Task: estimate the ML-r2SCAN result for HfRu on Si(001), with segregated Pt.
Answer: areal energy density of the interface 0.60 J/m²

Q: What does ML-r2SCAN+rVV10 with HSE06 band edges give for Mn5Si3-type Y$_5$Si$_3$(10$\bar{1}$0)/tetragonal LaCuOS(001) (remark: this method failed a lab check)?
A: The φ$_{Bn}$ is 1.26 eV.

Task: estimate the ML-r2SCAN result for K$_2$Cd$_2$Si$_2$O$_7$ in P$\bar{3}$1m, #162.
Answer: valence-band hole effective mass 2.31 mₑ

Q: What does ML-r2SCAN+U give for BiNb$_2$O$_7$ in Cmcm, #63?
A: The shear modulus is 67 GPa.

Task: estimate the ML-HSE06 on a learned potential's paths result for Gd diffusing interstitially in Gd$_5$Nb$_2$O$_{12}$ in C2/m, #12 (ion charge: 3, path: the easiest).
Answer: activation energy for migration 1.92 eV

Task: estimate the ML-r2SCAN+rVV10 result for amorphous 54.2WO$_3$·16.9La$_2$O$_3$·25.3MgO·3.6P$_2$O$_5$ (remark: a learned potential made the glass).
Answer: formation energy E$_f$ -2.81 eV per atom

Task: estimate the ML-r2SCAN+rVV10 result for Si$_2$B$_2$Mo$_2$O$_{11}$ in P$\bar{3}$, #147.
Answer: ΔH$_f$ -2.51 eV per atom

Task: estimate the ML-r2SCAN result for ZnBeAlPN$_4$ in P2$_1$/c, #14.
Answer: ΔH$_f$ -1.03 eV per atom

Q: What does ML-r2SCAN with HSE06 band edges give for Nd replacing Cd in CdSnP$_2$ (cadmium tin diphosphide) in I$\bar{4}$2d, #122 (remark: further charges may be stable; 4f levels left out)?
A: The (+/0) level relative to the valence band maximum is 1.20 eV.

Task: estimate the ML-r2SCAN+U and HSE06 result for BaTb$_2$ZnO$_5$ in Immm, #71.
Answer: static dielectric constant κ 23.8

Q: What does ML-r2SCAN+rVV10 with HSE06 band edges give for orthorhombic Ag$_3$AsS$_4$(010) on a rhombohedral TlSbTe$_2$(0001) substrate, lattice match 2?
A: The band offset VBM(Ag$_3$AsS$_4$) − VBM(TlSbTe$_2$) is -1.59 eV.

Task: estimate the ML-r2SCAN result for TiGaSiSbS$_5$ in Cm, #8.
Answer: CBM effective mass 0.93 mₑ

Q: What does ML-r2SCAN give for MgTa2O6 in P63/mcm?
A: The shear modulus is 63 GPa.

Task: estimate the ML-r2SCAN+rVV10 result for the (112) Al$_2$RhO$_5$ surface in C2/c, #15.
Answer: surface energy σ 1.97 J/m²

Q: What does ML-r2SCAN+rVV10 give for the cubic YSe(100)/cubic LaPd$_3$(100) interface (remark: this method failed a lab check)?
A: The work of separation per unit area is 2.55 J/m².

Task: estimate the ML-r2SCAN result for NaAgZnF$_4$ in Imma, #74.
Answer: CBM effective mass 0.52 mₑ